Machine-learning estimates, not calculations

Crystal	Space group	System	Functional	Pairing energy (positive if bound) for neutral defects [eV]
monoclinic HfO2	P21/c	B on Hf's site next to Se on O's site	surrogate HSE06	3.05